Learned estimates of DFT results for materials that may not exist:

a film of rhombohedral PdCoO2(0001) on orthorhombic NiSi(001) was studied in ML-r2SCAN+rVV10, where its contact potential equals 0.00 eV.
Within ML-r2SCAN+rVV10, a film of cubic ZrMo2(111) on cubic Ti2C(100) is found to have a contact potential of 0.72 eV.